Surrogate-model predictions

1. crystalline InGaZnO4, with Ga and Zn ordered in rows, B at a site normally held by In and one As atom in place of a host Zn atom side by side: estimated HSE06 binding energy (positive if they attract) (Fermi level at mid-gap) 0.51 eV
2. β-Si3N4, nearest-neighbor pair of a Mg atom occupying a Si site and C in place of one Si atom: estimated HSE06 neutral-state association energy 1.6 eV
3. θ-Al2O3, complex of the Si_Al substitutional defect and one Si atom in place of a host Al atom at nearest-neighbour separation: ML-estimated HSE06 binding energy of the neutral pair 1.06 eV
4. monoclinic HfO2, interstitial Be beside an extra, interstitial Be atom: estimated HSE06 defect-pair binding energy for Be_i(+2) + Be_i(+2) → Be_i–Be_i(+4) -0.75 eV
5. monoclinic ZrO2, 1NN complex of the Nb-on-Zr substitution with a single Ta atom replacing Zr: surrogate HSE06 binding energy for Nb_Zr(-1) + Ta_Zr(+1) → Nb_Zr–Ta_Zr(0) 0.26 eV
6. Hf0.5Zr0.5O2 in hafnia's polar orthorhombic form, with Hf and Zr in alternate (001) planes, P on Zr's site next to a vacancy of O: ML-estimated HSE06 Fermi-level-dependent binding energy at the conduction band's bottom 0.53 eV
7. anatase TiO2, Si_O-H_i pair: ML-predicted HSE06 energy released by the reaction Si_O(+2) + H_i(+1) → Si_O–H_i(+3) 0.32 eV
8. silicon, K at an interstitial site directly beside Cr at an interstitial site: surrogate HSE06 binding energy (positive if they attract) (between neutral defects) 0.31 eV
9. zinc-blende BAs, Li substituting for B paired with a Li interstitial: ML-estimated HSE06 charge-conserving binding energy for Li_B(-2) + Li_i(+1) → Li_B–Li_i(-1) 1.61 eV
10. antiferrodistortive SrTiO3, complex of substitutional K on the Ti sublattice and substitutional W on the Sr sublattice: ML-predicted HSE06 pair binding energy (K_Ti(-3) + W_Sr(+4) → K_Ti–W_Sr(+1)) 1.11 eV
11. 4H-SiC in P63mc, nearest-neighbour pair of Ge on the Si sublattice and the O-on-Si substitution: ML-estimated HSE06 Fermi-level-dependent binding energy at mid-gap 0.24 eV
12. bixbyite In2O3 in Ia-3, W_In-Y_In pair: estimated HSE06 binding energy with pair and constituents neutral 0.1 eV
13. rhombohedral LaAlO3 in R-3c, B on La's site next to Ga on La's site: surrogate HSE06 fixed-charge binding energy for B_La(-2) + Ga_La(0) → B_La–Ga_La(-2) 0.93 eV
14. zircon-type ZrSiO4, La-on-Zr substitution and Ni at an interstitial site side by side: surrogate HSE06 binding energy for La_Zr(-1) + Ni_i(0) → La_Zr–Ni_i(-1) 0.27 eV
15. cubic Y2O3 in Ia-3, As_O-H_i pair: estimated HSE06 binding energy of the complex formed via As_O(+1) + H_i(+1) → As_O–H_i(+2) 0.46 eV
16. bixbyite Sc2O3, Re_Sc-Re_Sc pair: ML-HSE06 binding energy (positive if they attract) (Re_Sc(0) + Re_Sc(0) → Re_Sc–Re_Sc(0)) 1.02 eV
17. 2H-WS2 in P63/mmc, Mg_W-N_i complex: ML-HSE06 equilibrium binding energy at the valence band's top 1.41 eV
18. hexagonal La2O3 in P-3m1, complex of an interstitial Na atom and the As-on-La substitution at nearest-neighbour separation: ML-HSE06 binding energy of the pair in charge state +3 0.31 eV
19. rutile GeO2 in P42/mnm, complex of La on the Ge sublattice and Mo at a site normally held by Ge at nearest-neighbour separation: estimated HSE06 binding energy (positive if they attract) (between neutral defects) 2.87 eV
20. wurtzite GaN, Ti on Ga's site next to Y on Ga's site: estimated HSE06 complex binding energy, Ti_Ga(0) + Y_Ga(0) → Ti_Ga–Y_Ga(0) 0.14 eV
21. α-quartz SiO2, complex of a Be_i interstitial and interstitial C: ML-predicted HSE06 binding energy with the Fermi level at the conduction band's bottom 1.66 eV
22. germanium, indium atom occupying a germanium site paired with tellurium in place of one germanium atom: ML-estimated HSE06 binding energy of the +1 complex 0.89 eV
23. 2H-MoS2, Ta_Mo-Mn_i pair: ML-estimated HSE06 neutral binding energy 1.85 eV
24. zinc-blende ZnSe, N interstitial adjacent to Be at a site normally held by Zn: ML-estimated HSE06 binding energy (positive if they attract) (Be_Zn(0) + N_i(-1) → Be_Zn–N_i(-1)) 0.44 eV
25. wurtzite ZnO in P63mc, Cr_i defect adjacent to Ag occupying one Zn site: ML-estimated HSE06 binding energy (positive if they attract) (Ag_Zn(0) + Cr_i(+2) → Ag_Zn–Cr_i(+2)) 1.49 eV
26. wurtzite AlN, nitrogen interstitial beside antimony on the aluminum site: ML-predicted HSE06 fixed-charge binding energy (q = -1) 1.64 eV
27. zinc-blende GaAs in F-43m, substitutional Ga on the As site immediately neighbouring substitutional Ca on the Ga site: ML-HSE06 binding energy with the Fermi level at mid-gap 0.13 eV
28. zinc-blende GaSb in F-43m, Hf_Ga substitution next to a nitrogen atom at an interstitial site: ML-HSE06 neutral complex dissociation energy 1.47 eV
29. SiGe, ordered as zinc blende (the real alloy is random), P on the Si site next to substitutional Se on the Si sublattice: ML-estimated HSE06 binding energy with pair and constituents neutral 0.27 eV